The following values are all machine-learning estimates of the named functional's results, rather than calculations or measurements. Some random noise has been added.

Property: dopant segregation energy; system: substitutional Be at the interface between RhSi (FeSi type) and Ge(001) (remark: an idealized interface); surrogate r2SCAN value: -0.7 eV.
Within the surrogate HSE06 approximation, the neutral complex binding energy for a single B interstitial immediately neighbouring substitutional Cd on the Sn site in litharge-type SnO takes the value about 1.5 eV.
Question: For an interstitial Ta atom held at the Ge4V cluster in silicon (remark: all defects neutral), what is the binding energy of the added interstitial in surrogate HSE06? Answer: 2.82 eV.
According to surrogate HSE06, the defect-defect binding energy for Fe substituting for Si and one Mo atom in an interstitial position in adjacent positions in the Si (Fd-3m) lattice (remark: all defects neutral) equals 2.39 eV.
Evaluating the segregation energy (dopant energy at the best interface site minus that inside the semiconductor) for the La5Si3/Si(001) heterointerface hosting Zr at an interstitial site (remark: an idealized interface) with surrogate r2SCAN gives -1.7 eV.
At the surrogate HSE06 level, the attachment energy (one extra neutral interstitial joining a neutral cluster, positive if bound) for one F atom in an interstitial position held at the vacancy-dopant cluster Ge3V in Si is 2.9 eV.
In this work, the binding energy (separated minus paired, all defects neutral) for the Zn interstitial with an extra B atom between lattice sites as its nearest neighbour in bulk 2H-WS2 at the surrogate HSE06 level is 1.28 eV.
As for TiN(001) deposited over F at 6.2 atoms per nm² on rhombohedral perovskite-type LaAlO3(11-20) (remark: not checked against measurements), the relaxed separation work with surrogate r2SCAN comes out at about 1.3 J/m².
In this work, the segregation energy (final minus initial energy as the dopant leaves the semiconductor interior for the best interface site) for an interstitial N atom at the interface of Si(111) with an overlayer of LaNi3 (remark: an idealized interface) at the surrogate r2SCAN level is about -1.7 eV.
For silicon with a single Au interstitial sitting right next to a single Ru interstitial, we find the surrogate HSE06 pair dissociation energy (energy needed to split the neutral pair into isolated neutral defects) to be 0.9 eV.
Using surrogate r2SCAN, we find that the relaxed separation energy per unit area for the Cr(110)/NbB(111) (CrB structure) junction incorporating 1.3e15 B atoms per square centimetre (remark: not checked against measurements) is about 5.0 J/m².
The value we adopt for the surrogate HSE06 association energy (energy released on pairing, with all species neutral) of a pair of adjacent defects in zinc-blende BAs comprising the Al-on-B substitution and a vacancy on the As sublattice is about 2.43 eV.
The surrogate r2SCAN+rVV10 prediction for the impurity-modified work of separation of the Pd(111)/In2O3(11-20) (corundum structure) junction incorporating 6.5 N atoms per square nanometre (remark: this method failed a lab check: a work of adhesion's change between two substrates) is 1.0 J/m².
Method: surrogate HSE06; property: complex binding energy (sum of the two neutral formation energies minus that of the neutral pair); structure: the nearest-neighbour pair of an extra C atom between lattice sites and the V_O defect in rock-salt MgO; value: about 7.2 eV.
For the Ag_B substitutional defect and one Bi atom in place of a host B atom in adjacent positions in the cubic BN lattice (remark: all defects neutral), the defect-defect binding energy at the surrogate HSE06 level of theory is 3.82 eV.
